Learned estimates of DFT results for real and hypothetical materials (not first-principles results):

With ML-r2SCAN, we obtain for a neutral vacant La site in LaGa (#221) (La-rich) a formation energy E<sub>f</sub> of 2.0 eV.
With ML-r2SCAN, we obtain for a neutral vacant Ge site in AlGe<sub>2</sub> (#180) (Ge-rich) a formation energy E<sub>f</sub> of 0.7 eV.